These calculated values have been blurred a little, so none is exact

baddeleyite (zirconium(IV) oxide), Sr-Ta pair (Sr_Zr–Ta_Zr); approximate HSE06; binding energy Eb (isolated defects minus complex) for Sr_Zr^{2-} + Ta_Zr^{0} ⇌ (Sr_Zr-Ta_Zr)^{2-}: -0.23 eV
θ-Al2O3 [C2/m], Si on Al's site next to a vacancy of O; approximate HSE06; binding energy Eb (isolated defects minus complex) for Si_Al^{-} + Va_O^{0} ⇌ (Si_Al-Va_O)^{-}: 1.34 eV
beta-gallium sesquioxide [No. 12], In-Li pair (In_Ga–Li_Ga); approximate HSE06; binding energy Eb (isolated defects minus complex) for In_Ga^{0} + Li_Ga^{-} ⇌ (In_Ga-Li_Ga)^{-}: 0.22 eV
monoclinic hafnium(IV) oxide, N-N pair (N_O–N_O); approximate HSE06; binding energy Eb (isolated defects minus complex) for Fermi level in the middle of the gap: -0.28 eV